Estimates from a network trained on simulations for real and hypothetical materials

ML-r2SCAN gives a Ti3Hf/Al2O3 gate stack (remark: a learned potential made the glass) an unrelaxed work of separation of 4.08 J/m2.
an ML model of a dielectric-dependent hybrid + spin-orbit coupling predicts that Sr0.5Pb0.5SnO3/SrZrO3 on LSAT(001) (remark: this method failed a lab check) has a barrier height for holes going from Sr0.5Pb0.5SnO3 to SrZrO3 of 1.04 eV.
ML-HSE06 + spin-orbit coupling gives Al0.375Ga0.625Sb/In0.125Al0.125Ga0.75Sb on GaSb(110) (remark: this method failed a lab check) a barrier height for holes going from Al0.375Ga0.625Sb to In0.125Al0.125Ga0.75Sb of -0.16 eV.
ML-OFR2 predicts that Zr2Al2InGe (R-3m) has an estimated E_gap of 0.00 eV.
ML-r2SCAN gives La2Pr4Mg3S3 (C2/m) an intraband plasma energy at the r2SCAN level of 2.19 eV.
ML-r2SCAN with hybrid band edges predicts that a GaN channel with an AlYO3 dielectric (remark: a learned potential made the glass; this method failed a lab check) has a conduction band offset (AlYO3 relative to GaN) of 1.90 eV.
ML-RPBE predicts that the (110) SrHf6Sb2Ru3Pt5 surface (Cmcm) has a ΔE_COOH* (RPBE) of -1.57 eV.
ML-r2SCAN gives TaB2 in contact with GaN(10-10) an energy per unit interface area of 1.46 J/m2.
ML-r2SCAN+U and HSE06 gives GaCrW2O8 (P2/c) an optical dielectric constant of 5.77.
ML-r2SCAN+U gives ScHf2VO6 (P1) an effective mass of electrons of 4.3 mₑ.
ML-HSE06 + spin-orbit coupling predicts that GaAs0.125Sb0.875/In0.5Al0.5As0.5625Sb0.4375 on InAs(001) (remark: this method failed a lab check) has a barrier height for electrons going from GaAs0.125Sb0.875 to In0.5Al0.5As0.5625Sb0.4375 of 0.07 eV.
an ML model of the study of a defect (r2SCAN, against HSE06's band edges) predicts that the point defect Zn(i) in ZrTa2O7 (Pnna) (remark: further charges may be stable) has a ΔH_f of the defect at E_F = E_VBM + E_g/2 in its most favorable growth limit of -1.66 eV.
ML-r2SCAN+U gives Ca2S3O8 (P6_3mc) an α_V/3 at 300 K of 13.7 ppm/K.
ML-r2SCAN gives YPd2Ga2 (I4/mmm) a formation energy from the elements of -0.82 eV per atom.
ML-r2SCAN predicts that non-crystalline Hf0.78La0.22OxNy (N/(N+O) = 0.5) (remark: a learned potential made the glass) has a static relative permittivity ε_r of 25.0.
ML-r2SCAN predicts that the Ru_Sb–Sb_Ru double antisite in RuSb (Pnma) (charge: 0) has a defect formation energy E_form of a closely spaced antisite pair of 3.02 eV.